Properties predicted by machine learning for possibly hypothetical materials (not simulated directly)

SrLa$_2$Se$_2$O$_2$ (I4$_1$/acd) by ML-r2SCAN+rVV10 => m$_e$* along c 2.1 m_0
KGdSeTe (R3m) by ML-r2SCAN+rVV10 => m$_e$* along c 0.8 m_0
Mg$_4$TeSe$_2$S (I$\bar{4}$2m) by ML-r2SCAN+rVV10 => m$_e$* along c 0.25 m_0
BaTlAlS4 (Pnma) by ML-r2SCAN+rVV10 => m$_e$* along c 0.8 m_0
RaLa$_2$PdO$_5$ (P4/mbm) by ML-r2SCAN => m$_e$* along c 4 m_0
Ni$_2$FeO$_2$(AlO$_3$) (Pbam) by ML-r2SCAN+U => m$_e$* along c 10 m_0
K2SrZnSb2 (Pmc21) by ML-r2SCAN+rVV10 => m$_e$* along c 0.19 m_0
CrFe$_4$Bi$_2$O$_{10}$ (R3) by ML-r2SCAN+U => m$_e$* along c 6 m_0
Mg8B5As10I (Imma) by ML-r2SCAN => m$_e$* along c 0.5 m_0
NaCsSiO$_5$ (C2/c) by ML-r2SCAN+U => m$_e$* along c 1.5 m_0
SrScAlInAsS$_3$ (Cmm2) by ML-r2SCAN+rVV10 => m$_e$* along c 1.0 m_0
NiMoO$_4$ (P3$_2$21) by ML-r2SCAN+U+rVV10 => m$_e$* along c 7 m_0
Ag2MgCrF7 (Imma) by ML-r2SCAN+U => m$_e$* along c 0.6 m_0
Tl$_4$ZrS$_4$ (P$\bar{1}$) by ML-r2SCAN+rVV10 => m$_e$* along c 0.8 m_0
C3H10F2N2Pd (Pbcm) by ML-r2SCAN+rVV10 => m$_e$* along c 1.7 m_0
Ba$_3$SrSb$_2$O (R3m) by ML-r2SCAN+rVV10 => m$_e$* along c 0.8 m_0
HoSnF$_5$ (C2/c) by ML-r2SCAN => m$_e$* along c 0.8 m_0
ZnNi$_2$IrO$_6$ (R3) by ML-r2SCAN+U => m$_e$* along c 2.1 m_0
HgRuSiO5 (C2/c) by ML-r2SCAN+U => m$_e$* along c 0.4 m_0
LaSeBr (P4/mbm) by ML-r2SCAN+rVV10 => m$_e$* along c 0.8 m_0
Ge4MoWSe2O8 (Cm) by ML-r2SCAN => m$_e$* along c 2.6 m_0
orthorhombic Ho3ErCu4S8 (No. 62) by ML-r2SCAN => m$_e$* along c 1.2 m_0
PrWSe$_4$ (I4$_1$/amd) by ML-r2SCAN+U => m$_e$* along c 0.9 m_0
Gd$_8$Zr$_2$Ge$_2$N$_2$O$_{17}$ (Cmc2$_1$) by ML-r2SCAN => m$_e$* along c 1.7 m_0
Hg$_4$PuO$_5$ (I4/m) by ML-r2SCAN => m$_e$* along c 3 m_0
NaZn(OCN)$_3$ (Pnma) by ML-r2SCAN => m$_e$* along c 5 m_0
Be2InPN4 (I-42m) by ML-r2SCAN+rVV10 => m$_e$* along c 0.4 m_0
Li$_2$CaSnSe$_4$ (I$\bar{4}$2m) by ML-r2SCAN+rVV10 => m$_e$* along c 0.5 m_0
Li$_2$CdPbBr$_6$ (R3) by ML-r2SCAN+rVV10 => m$_e$* along c 1.2 m_0
PCl$_4$F (I$\bar{4}$) by ML-r2SCAN+rVV10 => m$_e$* along c 1.6 m_0
Rb3AsO4 (P63) by ML-r2SCAN => m$_e$* along c 0.5 m_0
KCu$_2$NbS$_4$ (Ama2) by ML-r2SCAN => m$_e$* along c 2.5 m_0